Learned estimates of DFT results for materials that may not exist.

ML-DFT-r2SCAN gives the (011) surface of Rh2Pt (space group Immm) a surface energy of 2.38 J m-2.